Machine-learning estimates, not calculations

## P63/mmc Co(10-10) with an I4/mmm La2BiO2(101) overlayer
ML-estimated r2SCAN+rVV10 results
work of interfacial separation: 1.88 J/m²